Surrogate-model predictions for known or invented materials:

With ML-HSE06 with spin–orbit coupling, we obtain for the interface of In<sub>0.9375</sub>Ga<sub>0.0625</sub>As<sub>0.9375</sub>P<sub>0.0625</sub> with Al<sub>0.6875</sub>Ga<sub>0.3125</sub>Sb (substrate: InAs(001)) (remark: this method failed a lab check) a CBO (Al<sub>0.6875</sub>Ga<sub>0.3125</sub>Sb − In<sub>0.9375</sub>Ga<sub>0.0625</sub>As<sub>0.9375</sub>P<sub>0.0625</sub>) of 1.34 eV.